ErTh2Ga3Co8Ni4 (space group No. 187) | ML-DFT-r2SCAN | mean linear thermal expansion at 300 K: 12.1 ppm/K
Ba3Se2O9 (space group No. 194) | ML-DFT-r2SCAN | mean linear thermal expansion at 300 K: 17.0 ppm/K
UFe2Al10 (space group No. 63) | ML-DFT-r2SCAN | mean linear thermal expansion at 300 K: 11.8 ppm/K
Ni2Ir5Be2Al (space group Amm2) | ML-r2SCAN, quasi-harmonic to first order | mean linear thermal expansion at 300 K by r2SCAN: 7.5 10⁻⁶/K